The following values are all machine-learning estimates of the named functional's results, rather than calculations or measurements. Some random noise has been added.

For Ag(111)/Co2Si-type Ni2Si(210) with N at a coverage of 1/4 ML between film and substrate (remark: not checked against measurements), the work of separation (relaxed separated slabs minus the joined interface, per unit area, with the impurity on its preferred side) at the ML-predicted r2SCAN level of theory is 1.5 J/m2.
For germanium containing Al at an interstitial site attached to the vacancy-centred As2V cluster, the trap binding energy (last interstitial only, all species neutral, positive if trapped) at the ML-predicted HSE06 level of theory is about 4.99 eV.
For substitutional vanadium on the Cd site and a single Te vacancy side by side in CdTe (remark: all defects neutral), ML-predicted HSE06 gives the pairwise binding energy as 0.4 eV.
The entry for a single Ni atom replacing In next to one C atom in place of a host O atom in In2O3 records the ML-predicted HSE06 neutral-pair binding energy as about 2.0 eV.
The relaxed separation work (lower of the values for leaving the impurity on the film or on the substrate) obtained with ML-predicted r2SCAN for the CuAu(101)/rutile-type SnO2(101) stack with 3.7 N atoms per square nanometre between the layers (remark: not checked against measurements) is about 1.1 J/m2.
With exchange and correlation described by ML-predicted r2SCAN+rVV10, the relaxed work of separation for the Al(111)/HfO2(001) (tetragonal zirconia structure) stack with O at a coverage of 0.44 ML between the layers (remark: this method failed a lab check: a work of adhesion's change between two substrates) is 1.36 J/m².
The short answer is that the ML-predicted HSE06 total binding energy (neutral cluster relative to all its separate neutral parts, positive if bound) for a vacancy whose nearest neighbours include one N and two Te in germanium is 6.52 eV.
The ML-predicted HSE06 prediction for the defect-pair binding energy (all species neutral, positive for attraction) of the Mo_i defect as a nearest neighbour of a single Sc interstitial in bixbyite Sc2O3 is about 0.0 eV.
Checked the ML-predicted HSE06 stepwise interstitial binding energy for one Hf atom in an interstitial position added to a cluster of three Si substituted next to a vacancy in germanium (remark: all defects neutral) and got 3.9 eV.
In this work, the defect binding energy (pair and separate parts all uncharged, positive means bound) for an extra Na atom between lattice sites with Zn at an interstitial site as its nearest neighbour in Si at the ML-predicted HSE06 level is 1.1 eV.
Note on a film of Nb(110) on La2O3(0001) (A-type sesquioxide structure) with 5.3 atoms/nm² of S at the interface (remark: this method failed a lab check: a work of adhesion's change between two substrates): work of separation after relaxation with ML-predicted r2SCAN+rVV10 is about 0.32 J/m2.
The work of separation obtained with ML-predicted r2SCAN+rVV10 for Sc(0001) on MgAl2O4(001) (spinel structure) with F at 6.1 atoms per nm² trapped beneath the film (remark: this method failed a lab check: a work of adhesion's change between two substrates) is 0.50 J/m2.
